A fitted model's guesses for possibly hypothetical materials

| formula | symmetry | theory | refractive index at 589 nm (across c) |
|---|---|---|---|
| CsLiTeCl₆ | P312 | ML-r2SCAN shifted to the HSE06 gap + spin-orbit coupling | 2.0 |
| LiCaAlH₆ | P3̄1c | ML-r2SCAN shifted to the HSE06 gap | 2.0 |
| CsPa2O5F | P4/mmm | ML-r2SCAN shifted to the HSE06 gap | 1.9 |
| Th₃Tl₂HClO₇ | P4̄2₁m | ML-r2SCAN shifted to the HSE06 gap | 2.3 |
| Cs₂TlK(AsO₃)₂ | P3̄m1 | ML-r2SCAN shifted to the HSE06 gap | 1.9 |
| Ca₂ZnWO₆ | R3 | ML-r2SCAN+U shifted to the HSE06 gap | 2.1 |
| TlMnSbCl6 | P312 | ML-r2SCAN+U+rVV10 shifted to the HSE06 gap | 2.1 |
| Cs3MnMo3F20 | R-3m | ML-r2SCAN+U shifted to the HSE06 gap | 1.6 |
| Bi2TeS2 | R3m | ML-r2SCAN+rVV10 shifted to the HSE06 gap | 5.5 |
| SrCaBr₂F₂ | P4/nmm | ML-r2SCAN shifted to the HSE06 gap | 1.8 |
| cadmium hydroxychloride | P6₃mc | ML-r2SCAN+rVV10 shifted to the HSE06 gap | 1.9 |
| SrLi₂S₂ | P3̄m1 | ML-r2SCAN+rVV10 shifted to the HSE06 gap | 2.1 |
| SrCa2BiAs | P4mm | ML-r2SCAN shifted to the HSE06 gap + spin-orbit coupling | 3.5 |
| SrTaSbO6 | P-31c | ML-r2SCAN shifted to the HSE06 gap | 1.9 |
| RbSb₂O₅Cl | P4/mmm | ML-r2SCAN shifted to the HSE06 gap + spin-orbit coupling | 1.9 |
| Gd3BiS6 | R-3 | ML-r2SCAN shifted to the HSE06 gap + spin-orbit coupling | 3.0 |
| LaPaN₂S | I4mm | ML-r2SCAN shifted to the HSE06 gap | 3.0 |
| RbInOH | P3m1 | ML-r2SCAN+rVV10 shifted to the HSE06 gap | 2.3 |
| Cs₂Na₂TeS | P4mm | ML-r2SCAN+rVV10 shifted to the HSE06 gap | 2.1 |
| Ca4SiTe2 | I-42d | ML-r2SCAN shifted to the HSE06 gap | 3.8 |
| KPd₂O₃ | R3̄m | ML-r2SCAN+rVV10 shifted to the HSE06 gap | 2.8 |
| PtFe₅(SeO₄)₆ | R3 | ML-r2SCAN+U shifted to the HSE06 gap | 2.0 |
| KLa₂GaSe₂S₂ | R3̄m | ML-r2SCAN+rVV10 shifted to the HSE06 gap | 2.8 |
| Rb3MnBr5 | I4/mcm | ML-r2SCAN shifted to the HSE06 gap | 1.7 |
| Tl₂LiBiCl₆ | R3 | ML-r2SCAN shifted to the HSE06 gap | 2.1 |
| Dion–Jacobson layered perovskite CsLaNb₂O₇ | - | ML-r2SCAN shifted to the HSE06 gap | 2.1 |
| SbGeSe3 | R-3 | ML-r2SCAN+rVV10 shifted to the HSE06 gap | 4.7 |
| Ca₂CoO₂F₂ | I4/mmm | ML-r2SCAN+U shifted to the HSE06 gap | 1.8 |
| AgV₂PO₈ | P3̄m1 | ML-r2SCAN shifted to the HSE06 gap | 2.1 |
| Rb₂Li₂TeSe | P4mm | ML-r2SCAN+rVV10 shifted to the HSE06 gap | 2.2 |
| Cs₄K₃NaBr₈ | R3̄m | ML-r2SCAN+rVV10 shifted to the HSE06 gap | 1.7 |
| Li₃Na(SO₃)₂ | P3̄ | ML-r2SCAN shifted to the HSE06 gap + spin-orbit coupling | 1.6 |